However they are worded, all statements below give machine-learned estimates of the named method's results, not calculations or measurements. Some random noise has been added.

Estimated pair binding energy for Si (Fd-3m) containing one Ti atom in an interstitial position and Co at an interstitial site as nearest neighbours (remark: all defects neutral) (ML-HSE06): 1.3 eV.
The relaxed work of adhesion obtained with ML-r2SCAN+rVV10 for a layer of Ru(0001) on a substrate of Ga-ended 211 MAX-type Ti2GaC(0001) with an amount of Cl equivalent to 0.56 ML sandwiched between them (remark: this method has passed no lab check, and failed one on pairs that react) is 0.57 J/m2.
With exchange and correlation described by ML-HSE06, the complex binding energy (sum of the two neutral formation energies minus that of the neutral pair) for the Y-on-Si substitution and one B atom in an interstitial position on neighbouring sites in silicon is 3.9 eV.
For the pair binding energy for germanium containing Zn occupying one Ge site and a substitutional C atom as nearest neighbours (remark: all defects neutral), the ML-HSE06 value is 0.5 eV.
Turning to Cu(111) bonded to Sc-ended ScB2(0001) (aluminium diboride structure) with H impurities at 6.5e14 cm⁻² in between (remark: this method has passed no lab check, and failed one on pairs that react), the ML-r2SCAN+rVV10 work of separation (relaxed, with the impurity staying on whichever surface gives the lower energy) amounts to 2.5 J/m2.
For a system consisting of a film of Re(0001) on wurtzite-type ZnO(10-10) with a sheet density of 1.3e15 N atoms per cm² at the interface (remark: not checked against measurements), the ML-r2SCAN relaxed separation energy per unit area is 0.5 J/m².
Method: ML-r2SCAN; property: work of separation (relaxed, with the impurity staying on whichever surface gives the lower energy); structure: W(110) on Ta-ended tungsten carbide-type TaN(10-12) with Zr at 1/4 monolayer coverage trapped beneath the film (remark: not checked against measurements); value: about 4.45 J/m².
For the segregation energy of a single F interstitial at the junction of Sr5Ge3 and Ge(110) (remark: an idealized interface), ML-r2SCAN yields -3.0 eV.
Q: What is the ML-HSE06 neutral-state binding energy for one Pt atom in place of a host Ge atom immediately neighbouring a single Nb interstitial in SiGe (F-43m)? A: 1.77 eV.
Our ML-r2SCAN estimate of the film-substrate work of separation (including relaxation, with the impurity remaining on the surface where it is more stable) for Os(0001) on Pd2Si(11-21) (Fe2P structure) with 7.5 Cl atoms per square nanometre where the two meet (remark: not checked against measurements) is about 0.3 J/m2.
